{"formula": "orthorhombic ErLi3Ge3SeCl10", "sg": "Pmmn", "xc": "ML-r2SCAN+rVV10", "effective mass of electrons [m_e]": 0.59}
{"formula": "monoclinic HfRb2Se3", "sg": "C2/c", "xc": "ML-r2SCAN+rVV10", "effective mass of electrons [m_e]": 1.02}
{"formula": "monoclinic PuCrO6", "sg": "C2", "xc": "ML-r2SCAN+rVV10", "effective mass of electrons [m_e]": 8.3}
{"formula": "CuTaF8", "sg": "P-1", "xc": "ML-r2SCAN+rVV10", "effective mass of electrons [m_e]": 8.4}
{"formula": "CsHHfCl6", "sg": "P-31c", "xc": "ML-r2SCAN+rVV10", "effective mass of electrons [m_e]": 9.8}
{"formula": "Sr2Ti3O8", "sg": "R3m", "xc": "ML-r²SCAN", "effective mass of electrons [m_e]": 2.9}
{"formula": "MgIn4P4Te", "sg": "P3m1", "xc": "ML-r2SCAN+rVV10", "effective mass of electrons [m_e]": 0.103}
{"formula": "ZrTi2O6", "sg": "P1", "xc": "ML-r2SCAN+U", "effective mass of electrons [m_e]": 5.4}